{"formula": "tetragonal Ca₅Zr₁₅Co₁₂", "sg": "No. 75", "case": "V_Co[0] defect, Co-rich", "xc": "ML-r2SCAN", "formation enthalpy [eV]": 0.76}
{"formula": "tetragonal Ba₅Mg₂Al₃GaSi₇", "sg": "No. 140", "case": "V_Ba[0] defect, Ba-rich", "xc": "ML-r2SCAN", "formation enthalpy [eV]": 2.75}